Estimates, from a fitted model

# ML-estimated highest zone-center phonon frequency [cm⁻¹]; ML-estimated mean atomic volume [Å³]; ML-estimated thermal conductivity λ [W/m·K]
MnYbAsO5 is 865, 12.85, 3.61
K2NaSc0.98Cr0.02F6 is 524, 15.12, 2.37
B4H is 2319, 8.13, 42.6
CrNa3Br6 is 266, 28.3, 0.77
YCsSe2 is 194, 32.1, 1.79
MnRb2KC6O6 is 1875, 16.06, 1.85
cubic La4Si3 (I-43d, #220) is 282, 28.3, 1.27
Zr2Co4Ge4PbO17 is 852, 12.20, 1.86
Sr2CaW0.96Mo0.04O6 is 818, 13.83, 2.49
SnMgSm2O6 is 672, 12.42, 3.53
HoGe4Ir6 is 299, 15.66, 10.1
RbC is 1822, 29.5, 2.14
CeSeF is 286, 20.5, 2.47
BaFe3As3O12 is 940, 13.29, 2.61
Ag2Fe3Ge3 is 290, 14.77, 5.3
CuS2Cl is 429, 21.4, 1.91
Eu4Cu3Ge20 is 259, 20.5, 8.6
NbBr2O is 645, 23.0, 2.13
NdPb3ClO7 is 836, 17.22, 0.80
cubic Cs2Re0.008Pt0.992Cl6 (Fm-3m, #225) is 341, 29.6, 0.72
Li2Te2PbO8 is 775, 11.82, 1.90
CuDy2La is 145, 28.2, 4.24
ReNa2Cl6 is 355, 25.1, 1.03
CaZn3Si4S12 is 585, 21.5, 1.25
Ag3TeSe3Cl is 252, 25.8, 0.231
OClAs is 735, 21.5, 2.03
V2S3O14 is 1388, 12.87, 3.24
CoBaP2S7 is 607, 22.7, 1.16
InVGdRbO6 is 857, 15.44, 2.29
WGa2Zn2O8 is 867, 11.53, 2.29
monoclinic MgCl2SeO5 (C2/c, #15) is 999, 17.14, 2.10
Ti2Al0.03Cu0.97N is 581, 12.31, 17.2